In place of calculations or measurements, all entries below give a machine-learned model's estimate of what the named method would yield. Some random noise has been added.

Estimated film-substrate work of separation (including relaxation, with the impurity remaining on the surface where it is more stable) for the TiAl(101)/HfO2(-111) (baddeleyite structure) junction incorporating a sheet density of 3.1e14 C atoms per cm² (remark: this method failed a lab check: a work of adhesion's change between two substrates) (ML-r2SCAN+rVV10): 1.6 J/m².
For Cu substituting for Si directly beside the Ag_Si substitutional defect in SiGe, ordered as zinc blende (the real alloy is random), the binding energy (drop in energy from two distant neutral defects to one neutral pair) at the ML-HSE06 level of theory is 0.6 eV.
In this work, the relaxed work of separation (cost per unit area of detaching the film, with the impurity on the more favourable face) for Ti(0001) on WC-ended W2C(110) (ζ-Fe2N structure) with 0.18 ML of Mg trapped beneath the film (remark: not checked against measurements) at the ML-r2SCAN level is about 4.6 J/m2.
We consider a single Bi atom replacing Si at the buried interface of WNi4 (relaxed from COD 1523560)-covered Si(001) (remark: an idealized interface), for which the ML-r2SCAN minimum segregation energy (interface minus semiconductor interior, at the most favourable site) is about -1.13 eV.
The ML-HSE06 defect-pair binding energy (all species neutral, positive for attraction) for a pair of adjacent defects in GaP (F-43m) comprising interstitial Au and a vacant Ga site is about 3.7 eV.
ML-HSE06 neutral-interstitial binding energy for a vacancy whose nearest neighbours include two Be in Si (Fd-3m) after capturing a single N interstitial: 4.2 eV.
Turning to a layer of Cd(0001) on a substrate of B-ended aluminium diboride-type NbB2(0001) with 12.0 N atoms per square nanometre sandwiched between them (remark: this method has passed no lab check, and failed one on pairs that react), the ML-r2SCAN+rVV10 relaxed separation work (lower of the values for leaving the impurity on the film or on the substrate) amounts to 1.2 J/m².
For Sn(100)/fluorite-type CoSi2(110) with O impurities at 1.0e15 cm⁻² between film and substrate (remark: this method has passed no lab check, and failed one on pairs that react), the ML-r2SCAN+rVV10 interfacial work of separation (both surfaces relaxed, impurity retained by the one that binds it more strongly) is 0.60 J/m².
